Machine-learning estimates for materials that may not exist (not first-principles results):

[ML-r2SCAN with HSE06 band edges] monoclinic Ca2MgWO6 (No. 14), H at an interstitial site (remark: further charges may be stable): (+/0) donor level above the valence band = 3.98 eV
[ML-r2SCAN with HSE06's shift] 84.4TiO2–7.8Ta2O5–3.3Sc2O3–4.4ZrO2 glass (mol%) (remark: a learned potential made the glass; this method failed a lab check): estimated optical band gap (Tauc) = 4.10 eV
[ML-r2SCAN+rVV10] tantalum dioxide (100) on terbium(0001) (remark: this method failed a lab check): interface separation energy = 2.84 J m⁻²
[ML-r2SCAN] amorphous SiO2/HfO2 with an oxide layer of 75% Ge and 25% Ac (remark: a learned potential made the glass; this method failed a lab check; the HfO2 is largely crystalline): ΔV_th = -0.255 V